Surrogate-model predictions for real and hypothetical materials (not simulated directly):

Calculations on CdAl2S4 (Pnma, no. 62) with ML-r2SCAN yield a static k value of 10.
With ML-r2SCAN, we obtain for BaIn4AuO8 (Fd-3m, no. 227) a static k value of 18.
With ML-r²SCAN+U and HSE06, we obtain for Li4V5O10 (P1, no. 1) a static k value of 18.
Calculations on NaBa2SnS4Cl (I4/mcm, no. 140) with ML-r²SCAN and r²SCAN+rVV10 yield a static k value of 12.
With ML-r2SCAN, we obtain for TiGe2N4 (R-3m, no. 166) a static k value of 25.
With ML-r2SCAN, we obtain for NaBa3TaO6 (R-3c) a static k value of 19.
With ML-r2SCAN, we obtain for BiOsO4 (P-1) a static k value of 59.
With ML-r2SCAN, we obtain for NbO(AsO4) (Cc) a static k value of 14.